Surrogate-model predictions

Task: estimate the ML-r2SCAN result for Ru_i(0) in GaN (wurtzite).
Answer: long-range migration barrier 1.3 eV

Q: What does ML-estimated HSE06 give for interstitial sulfur diffusion in GeO2 (P42/mnm) (rutile, charge 0)?
A: The hopping barrier for long-range diffusion is 0.84 eV.

Task: estimate the ML-predicted r2SCAN result for Re(i), q = +3 in bixbyite Sc2O3.
Answer: migration barrier 2.37 eV

Q: What does surrogate r2SCAN give for interstitially diffusing I with charge +1 in YF3 (Pnma) (orthorhombic)?
A: The migration barrier is 0.94 eV.

Task: estimate the ML-r2SCAN result for Zn_C + V_C complex in TaC (rock-salt).
Answer: migration energy 4.21 eV

Task: estimate the ML-predicted r2SCAN result for substitutional N on the P sublattice diffusing with a P vacancy with charge -3 in zinc-blende GaP.
Answer: hopping barrier for long-range diffusion 2.83 eV

Task: estimate the estimated HSE06 result for migration of interstitial Hf in SiC (F-43m) (3C, charge +1).
Answer: migration barrier 1.86 eV

Q: What does ML-estimated r2SCAN give for the +2 state of Ag atom at an interstitial site in θ-Al2O3?
A: The migration barrier is 0.55 eV.